Machine-learning estimates, not calculations

Task: estimate the ML-predicted r2SCAN+rVV10 result for Cmcm SrSn(010) on C2/m Ni3Sn4(20-1).
Answer: work of separation 1.2 J/m²

Task: estimate the ML-predicted r2SCAN+rVV10 result for AlSb(100) [F-43m] covered by Pd3Sn(100) [Pm-3m] (remark: this method failed a lab check: work of separation).
Answer: work of separation 2.8 J/m²

Q: What does ML-predicted r2SCAN+rVV10 give for Re(0001) on a B-terminated HfB2(0001) substrate (remark: this method has passed no lab check, and failed one on pairs that react)?
A: The work of separation is 5.62 J/m².

Q: What does ML-predicted r2SCAN+rVV10 give for Mo3Ge(100) [Pm-3n] covered by V3S(110) [I-42m]?
A: The work of separation is 3.78 J/m².